| compound | space group | theory | remark | highest zone-center phonon [cm⁻¹] |
|---|---|---|---|---|
| Ag3C6FeN6 | P-31m | ML-r2SCAN | without LO-TO splitting | 2236 |
| As4Ba4Si | P-43n | ML-r2SCANh | without LO-TO splitting | 347 |
| HSb3Sr5 | P63/mcm | ML-r2SCAN+rVV10 | without LO-TO splitting | 729 |
| HfTi2S6 | C2/m | ML-r2SCAN+rVV10 | without LO-TO splitting | 368 |
| HfMoO6Pa | P-31c | ML-r2SCAN+U | without LO-TO splitting | 711 |
| NaNpO4 | C2/m | ML-r2SCAN+U | without LO-TO splitting | 830 |
| La5Sn3 | P63/mcm | ML-r2SCAN | without LO-TO splitting | 141 |
| CuPSe5Ti | P-1 | ML-r2SCAN+rVV10 | without LO-TO splitting | 459 |
| AlCsSe6Sn2 | P-31m | ML-r2SCAN+D4 | without LO-TO splitting | 298 |
| Tb2O3 | Pbcn | ML-r2SCANh | without LO-TO splitting | 606 |
| Pb2InGaTe5 | P3m1 | ML-r2SCAN | without LO-TO splitting | 209 |
| BaK2NpO5 | Immm | ML-r2SCAN | without LO-TO splitting | 691 |
| UMoO6 | P1 | ML-r2SCAN+U | without LO-TO splitting | 988 |
| AsHfLaO6 | P312 | ML-r2SCAN | without LO-TO splitting | 701 |
| Ba2F19Li4Ru2Y | I4cm | ML-r2SCAN | without LO-TO splitting | 650 |
| CsC4O3N2H4Br | P21/c | ML-r2SCAN | without LO-TO splitting | 3372 |